Pu12CoPt3 in P-6m2 by ML-PBEsol => shear modulus 35.0 GPa
non-crystalline Si6Ta20Zr74 by ML-r²SCAN (remark: a learned potential made the glass) => density 8.09 g/cm³
bilayer Mg3Ge2O5(OH)4 by ML-r²SCAN+rVV10 (remark: this method failed a lab check) => work of separation 0.348 J/m²
amorphous 47.1Al2O3-27.9HfO2-19.1ZrO2-5.9SiO2 (mol%) by ML-r²SCAN with HSE06's shift (remark: a learned potential made the glass; this method failed a lab check) => predicted Tauc gap 5.65 eV
TiMgSi2N4 in Imma by ML-r²SCAN => predicted band gap 0.00 eV
MnIn(AsO4)2 in C2/c by ML-HSE06 => formation energy -1.49 eV/atom
Ba2C3 in Cmce, Ba_i migration, path: the easiest by ML-HSE06 on a learned potential's paths => migration barrier 0.49 eV
V4Mn3Ni9 in Pm-3n by ML-r²SCAN => bulk modulus 177 GPa